# Output of a DFT surrogate (not calculations)

formula & symmetry & method & result \\
\hline
Rb4MgP14 & P-1 & ML-r2SCAN & E$_{coh}$ 3.16 eV/atom \\
IrSn$_{2}$Pt$_{3}$ & C2/m & ML-r2SCAN & imaginary relative permittivity (2nk) at 633 nm 22.3 \\
Ba$_{8}$Pd & I4/mmm & ML-r2SCAN+rVV10 & density ρ 3.94 g/cm^3 \\
Bi$_{2}$PdS$_{3}$ & P$\bar{1}$ & ML-r2SCAN + SOC & VB spin splitting 0.00 meV \\